Estimated by a model fitted to DFT

When Ag in place of one Ga atom next to a Fe_Ga substitution in wurtzite GaN (space group P63mc) is calculated with estimated HSE06, the pair binding energy at total charge 0 is 0.32 eV.